These calculated values have been blurred a little, so none is exact

compound  case  functional  remark  +6/+5 level, VBM-referenced [eV]
monoclinic HfO2  complex of a S_O substitution and a N_i interstitial  approximate HSE06  S_O–N_i(+6) may not be converged; S_O–N_i(+5) can rearrange into a lower defect; S_O–N_i(+5) may not be converged; S_O–N_i can rearrange into a lower defect; a level of S_O–N_i may be missing  0.23